Machine-learning estimates, not calculations

| crystal | symmetry | system | theory | remark | result |
|---|---|---|---|---|---|
| 2H-tungsten disulphide | - | manganese–silicon defect pair (Mn_i–Si_W) | ML-HSE06 hybrid DFT | shallow levels aren't counted | donor level (+1/0) above E_v 0.07 eV |
| silicon | - | complex formed by vanadium at an interstitial site and copper at an interstitial site | surrogate HSE06 hybrid DFT | shallow levels aren't counted | double donor level (+2/+1) below E_c 0.66 eV |
| Ga2O3 | C2/m | C migration by the interstitial mechanism, β-phase, charge -2 | ML-estimated r2SCAN meta-GGA | - | migration barrier 1.45 eV |
| ordered Si0.5Ge0.5 | F-43m, cubic | silver hopping between interstitial positions, ordered zinc-blende, net charge 0 | surrogate r2SCAN meta-GGA | - | migration barrier 0.45 eV |
| monoclinic hafnia | P21/c, monoclinic | niobium–arsenic defect pair (Nb_Hf–As_O) | ML-estimated HSE06 hybrid DFT | - | pair binding energy (Fermi level at the host's own trapped hole's level, positive = bound) -1.14 eV |
| silicon carbide | F-43m, cubic | Va_C-mediated S_C diffusion, 3C, doubly negative | estimated r2SCAN meta-GGA | - | migration barrier 4.29 eV |
| disilicon dinitride oxide | Cmc21, orthorhombic | silicon–strontium defect pair (Si_i–Sr_Si) | ML-predicted HSE06 hybrid DFT | - | pair binding energy (Sr_Si[-2] + Si_i[0] → (Sr_Si–Si_i)[-2], positive = bound) 1.13 eV |
| ordered Hf0.5Zr0.5O2 | Pc, monoclinic | chromium–beryllium defect pair (Cr_i–Be_Hf), alloy with ordered site occupancy | estimated HSE06 hybrid DFT | - | pair binding energy (Be_Hf[-2] + Cr_i[+1] → (Be_Hf–Cr_i)[-1], positive = bound) 1.63 eV |
| STO | I4/mcm, tetragonal | nitrogen hopping between interstitial positions, tetragonal, singly positive | ML-r2SCAN meta-GGA | - | migration barrier 1.11 eV |
| wurtzite beryllia | - | lithium–carbon defect pair (Li_Be–C_O) | ML-HSE06 hybrid DFT | shallow levels aren't counted | triple acceptor level (-2/-3) above E_v 5.4 eV |
| magnesia | - | iron–titanium defect pair (Fe_i–Ti_Mg) | estimated HSE06 hybrid DFT | shallow levels aren't counted | double donor level (+2/+1) above E_v 4.17 eV |
| c-boron nitride | - | selenium–scandium defect pair (Se_N–Sc_B) | surrogate HSE06 hybrid DFT | - | pair binding energy (neutral pair from neutral constituents, positive = bound) -0.03 eV |
| gallium antimonide | - | tungsten–hafnium defect pair (W_Ga–Hf_Ga) | estimated HSE06 hybrid DFT | - | pair binding energy (Hf_Ga[+1] + W_Ga[-1] → (Hf_Ga–W_Ga)[0], positive = bound) 0.36 eV |
| CuAu-I ordered In0.5Ga0.5As | P-4m2, tetragonal | beryllium–zinc defect pair (Be_i–Zn_Ga), alloy with ordered site occupancy | ML-estimated HSE06 hybrid DFT | - | pair binding energy (Zn_Ga[-1] + Be_i[+2] → (Zn_Ga–Be_i)[+1], positive = bound) 0.87 eV |
| silicon nitride | P63/m, hexagonal | boron hopping between interstitial positions, β-phase, triply positive | estimated r2SCAN meta-GGA | - | migration barrier 0.65 eV |
| molybdenite (molybdenum disulphide) | P63/mmc, hexagonal | titanium–arsenic defect pair (Ti_Mo–As_Mo) | ML-estimated HSE06 hybrid DFT | - | pair binding energy (As_Mo[-1] + Ti_Mo[-2] → (As_Mo–Ti_Mo)[-3], positive = bound) -0.72 eV |
| bixbyite indium(III) oxide | - | gallium–calcium defect pair (Ga_In–Ca_In) | ML-estimated HSE06 hybrid DFT | - | pair binding energy (Fermi level at the host's own trapped hole's level, positive = bound) 0.3 eV |
| gallium(III) arsenide | - | zirconium–tellurium defect pair (Zr_Ga–Te_As) | surrogate HSE06 hybrid DFT | shallow levels aren't counted | transition level (+2/0) above E_v 1.2 eV |
| gallium(III) nitride | - | beryllium–sulfur defect pair (Be_i–S_N) | ML-estimated HSE06 hybrid DFT | - | pair binding energy (S_N[+1] + Be_i[+2] → (S_N–Be_i)[+3], positive = bound) -1.13 eV |
| yttria | Ia-3, cubic | phosphorus hopping between interstitial positions, bixbyite, singly negative | ML-predicted r2SCAN meta-GGA | - | migration barrier 1.41 eV |
| IGZO | P2/m, monoclinic | oxygen–arsenic defect pair (O_i–As_Ga), alloy with ordered site occupancy | ML-HSE06 hybrid DFT | - | pair binding energy (As_Ga[+2] + O_i[0] → (As_Ga–O_i)[+2], positive = bound) -0.1 eV |
| anatase (titania) | - | indium–bromine defect pair (In_Ti–Br_O) | ML-HSE06 hybrid DFT | - | pair binding energy (Br_O[+3] + In_Ti[+1] → (Br_O–In_Ti)[+4], positive = bound) 0.34 eV |
| ceria (cerium dioxide) | Fm-3m, cubic | carbon–indium defect pair (C_i–In_Ce) | surrogate HSE06 hybrid DFT | shallow levels aren't counted | transition level (+1/-1) above E_v 2.82 eV |
| monoclinic zirconium dioxide | - | lutetium–calcium defect pair (Lu_Zr–Ca_Zr) | surrogate HSE06 hybrid DFT | shallow levels aren't counted | donor level (+1/0) above E_v 0.44 eV |